{"compound": "CaCuSbS3", "space_group": "Pmn21", "system": "(100) surface", "method": "ML-DFT (r2SCAN)", "ionization energy [eV]": 4.86}
{"compound": "OsSiTe", "space_group": "P21/c", "system": "(111) slab", "method": "ML-r2SCAN+rVV10", "ionization energy [eV]": 4.90}
{"compound": "PbGa2S4", "space_group": "Pnma", "system": "(101) slab", "method": "ML-r2SCAN+rVV10", "ionization energy [eV]": 5.81}
{"compound": "GdBO3 (gadolinium borate)", "space_group": "R-3c", "system": "(10-14) slab", "method": "ML-DFT (r2SCAN)", "ionization energy [eV]": 6.33}
{"compound": "RbHfReN4", "space_group": "P-3", "system": "(0001) slab", "method": "ML-r2SCAN+rVV10", "ionization energy [eV]": 4.23}
{"compound": "BaCaMgTe3", "space_group": "R3m", "system": "(11-20) slab", "method": "ML-r2SCAN+rVV10", "ionization energy [eV]": 4.85}
{"compound": "AcMnN2", "space_group": "P1", "system": "(001) slab", "method": "ML-DFT (r2SCAN)", "ionization energy [eV]": 2.66}
{"compound": "Ca2CuAl3Ge6N12", "space_group": "Pc", "system": "(210) slab", "method": "ML-DFT (r2SCAN)", "ionization energy [eV]": 4.10}
{"compound": "Na4Y3ScS8", "space_group": "R-3m", "system": "(01-18) slab", "method": "ML-r2SCAN+rVV10", "ionization energy [eV]": 5.38}
{"compound": "Sr6SiBi2As2O14", "space_group": "P63mc", "system": "(10-10) slab", "method": "ML-DFT (r2SCAN)", "ionization energy [eV]": 4.35}
{"compound": "Ba11Nb6S28", "space_group": "P1", "system": "(10-1) slab", "method": "ML-r2SCAN+rVV10", "ionization energy [eV]": 4.36}
{"compound": "KCoTiS3", "space_group": "P21/m", "system": "(001) slab", "method": "ML-DFT (r2SCAN)", "ionization energy [eV]": 2.81}
{"compound": "ordered In0.0625Ga0.9375N", "space_group": "Im-3m", "system": "(100) slab", "method": "ML-DFT (r2SCAN)", "ionization energy [eV]": 4.68}
{"compound": "SnO (tin monoxide)", "space_group": "Pnma", "system": "(100) slab", "method": "ML-r2SCAN+rVV10", "ionization energy [eV]": 5.00}
{"compound": "SSe", "space_group": "P63/mmc", "system": "(0001) slab", "method": "ML-r2SCAN+rVV10", "ionization energy [eV]": 5.33}
{"compound": "BeHg2NiO4", "space_group": "P2/c", "system": "(110) slab", "method": "ML-DFT (r2SCAN)", "ionization energy [eV]": 5.50}